Machine-learning estimates, not calculations

| Crystal | Functional | Remark | Ideal work of separation [J m⁻²] |
|---|---|---|---|
| Cd(0001) on NiSi2(111) (fluorite structure) | surrogate r2SCAN+rVV10 | this method has passed no lab check, and failed one on pairs that react | 1.3 |
| I4/mmm TaNi2(112) on Pnma BaI2(001) | surrogate r2SCAN+rVV10 | this method failed a lab check: work of separation | 0.9 |
| Pmmn CuTe(001) on P6/mmm SrPd5(10-10) | surrogate r2SCAN+rVV10 | - | 1.6 |
| cubic YSe(100) on hexagonal NbGe2(10-10) | surrogate r2SCAN+rVV10 | - | 1.9 |